Properties predicted by machine learning for known or invented materials (not simulated directly):

We ran ML-HSE06 + spin-orbit coupling on the interface of InxGa1−xAs (x = 0.9375) with In0.875Al0.125As0.3125P0.6875, coherently strained to (001)-oriented GaSb (remark: this method failed a lab check) and found that its hole barrier from the first layer into the second is 0.17 eV.
When the interface of InxGa1−xAs (x = 0.875) with InxAl1−xSb (x = 0.25), coherently strained to (110)-oriented In0.375Al0.625Sb is calculated with ML-HSE06 + spin-orbit coupling (remark: this method failed a lab check), the hole barrier from the first layer into the second is -0.11 eV.
When In0.5625Al0.4375As0.4375P0.5625/In0.125Al0.75Ga0.125As0.5625Sb0.4375 on ZnTe(001) is calculated with ML-HSE06 + spin-orbit coupling (remark: this method failed a lab check), the hole barrier from the first layer into the second is -0.33 eV.
We ran ML-HSE06 + spin-orbit coupling on the interface of InxAl1−xAs (x = 0.5) with In0.1875Al0.8125As0.25P0.625Sb0.125, coherently strained to (110)-oriented GaAs (remark: this method failed a lab check) and found that its hole barrier from the first layer into the second is 0.35 eV.
When the interface of HgxMg1−xS (x = 0.625) with AlAs1−xPx (x = 0.5625), coherently strained to (001)-oriented GaAs is calculated with ML-HSE06 + spin-orbit coupling (remark: this method failed a lab check), the hole barrier from the first layer into the second is -0.48 eV.
When the interface of InAs1−xPx (x = 0.6875) with InAs1−xPx (x = 0.5625), coherently strained to (001)-oriented In0.75Al0.25As is calculated with ML-HSE06 + spin-orbit coupling (remark: this method failed a lab check), the hole barrier from the first layer into the second is -0.04 eV.
When the interface of AlxGa1−xAs (x = 0.375) with MgS, coherently strained to (001)-oriented GaAs is calculated with ML-HSE06 + spin-orbit coupling (remark: this method failed a lab check), the hole barrier from the first layer into the second is 2.42 eV.
We ran ML-HSE06 + spin-orbit coupling on the interface of In0.25Al0.75As0.4375Sb0.5625 with In0.25Ga0.75As0.5625P0.4375, coherently strained to (001)-oriented GaAs (remark: this method failed a lab check) and found that its hole barrier from the first layer into the second is 0.67 eV.
We ran ML-HSE06 + spin-orbit coupling on the interface of AlxGa1−xAs (x = 0.3125) with In0.0625Al0.4375Ga0.5As0.5P0.5, coherently strained to (001)-oriented In0.25Ga0.75As (remark: this method failed a lab check) and found that its hole barrier from the first layer into the second is 0.20 eV.
We ran ML-HSE06 + spin-orbit coupling on the interface of MgS1−xTex (x = 0.9375) with MgTe, coherently strained to (001)-oriented MgS0.125Se0.0625Te0.8125 (remark: this method failed a lab check) and found that its hole barrier from the first layer into the second is -0.01 eV.
When the interface of MgSe with InxAl1−xP (x = 0.3125), coherently strained to (001)-oriented InP is calculated with ML-HSE06 + spin-orbit coupling (remark: this method failed a lab check), the hole barrier from the first layer into the second is -1.29 eV.
When the interface of HgxCd1−xSe (x = 0.5625) with InAs, coherently strained to (001)-oriented GaSb is calculated with ML-HSE06 + spin-orbit coupling (remark: this method failed a lab check), the hole barrier from the first layer into the second is -0.34 eV.
When the interface of GaAs1−xSbx (x = 0.8125) with In0.75Ga0.25P0.375Sb0.625, coherently strained to (001)-oriented GaSb is calculated with ML-HSE06 + spin-orbit coupling (remark: this method failed a lab check), the hole barrier from the first layer into the second is 0.14 eV.
We ran ML-HSE06 + spin-orbit coupling on the interface of Al0.1875Ga0.8125As0.4375P0.5625 with GaAs1−xPx (x = 0.0625), coherently strained to (001)-oriented Ge (remark: this method failed a lab check) and found that its hole barrier from the first layer into the second is -0.25 eV.
We ran ML-HSE06 + spin-orbit coupling on the interface of In0.5625Al0.1875Ga0.25As with InxGa1−xAs (x = 0.8125), coherently strained to (001)-oriented Al0.5Ga0.5As0.25Sb0.75 (remark: this method failed a lab check) and found that its hole barrier from the first layer into the second is -0.03 eV.
We ran ML-HSE06 + spin-orbit coupling on the interface of InxAl1−xP (x = 0.5625) with In0.125Al0.75Ga0.125P, coherently strained to (001)-oriented GaAs (remark: this method failed a lab check) and found that its hole barrier from the first layer into the second is 0.07 eV.